Estimates from a network trained on simulations for materials that may not exist.

| Crystal | Space group | Case | Functional | Ionization potential [eV] |
|---|---|---|---|---|
| (001)-oriented ScSBr surface | P21/m | - | ML-r²SCAN+rVV10 | 6.96 |
| (131)-oriented β-V2Pb3O8 surface | - | - | ML-r2SCAN | 6.42 |
| (010)-oriented Ti7Hf2Mg3Li12N18 surface | Cm | - | ML-r2SCAN | 3.91 |
| (0001)-oriented YLaBr2Cl4 surface | R32 | - | ML-r2SCAN | 8.15 |
| zinc hafnium selenide (Zn2HfSe4) | I-42m | (101) facet | ML-r2SCAN | 6.25 |
| (011)-oriented AlMgLiNaBTe5 surface | C2221 | - | ML-r2SCAN | 5.24 |
| HfMo2N4 | Pnnm | (101) surface | ML-r2SCAN | 4.09 |
| (010)-oriented HfSe2I2 surface | C2/m | - | ML-r²SCAN+rVV10 | 5.76 |
| (001)-oriented TiGeO4 surface | I41/a | - | ML-r²SCAN+rVV10 | 8.03 |
| (120)-oriented ZnSiN2 surface | Pna21 | - | ML-r²SCAN+rVV10 | 5.45 |
| ZnAlAsSe | Pmm2 | (201) surface | ML-r²SCAN+rVV10 | 5.64 |
| (100)-oriented Si3P4 surface | P-43m | - | ML-r2SCAN | 5.35 |
| magnesium zinc telluride (MgZn2Te3) | Cmc21 | (100) facet | ML-r²SCAN+rVV10 | 5.83 |
| (001)-oriented Sc2Si2O7 surface | P-1 | - | ML-r2SCAN | 7.51 |
| (001)-oriented VGaSe2O8 surface | P21/c | - | ML-r²SCAN+U+rVV10 | 7.33 |
| strontium silver sulfide (SrAg2S2) | I41/amd | (100) facet | ML-r²SCAN+rVV10 | 5.07 |
| TaI2Br2 | Immm | (011) surface | ML-r²SCAN+rVV10 | 6.07 |
| beryllium mercury telluride (BeHg3Te4) | P-43m | (100) facet | ML-r²SCAN+rVV10 | 5.15 |
| Al4SnC4 | P63mc | (11-21) surface | ML-r2SCAN | 4.33 |
| thallium molybdenum oxide (Tl6MoO12) | R-3 | (0001) facet | ML-r2SCAN | 7.03 |
| (001)-oriented InO4N surface | I-4 | - | ML-r2SCAN | 8.15 |
| ZnZrN2 | I-4m2 | (001) surface | ML-r²SCAN+rVV10 | 4.59 |
| (010)-oriented TaAl2SbO8 surface | Imm2 | - | ML-r²SCAN+rVV10 | 8.01 |
| thallium tin vanadium oxide (TlSnVO5) | Pnma | (010) facet | ML-r2SCAN | 6.76 |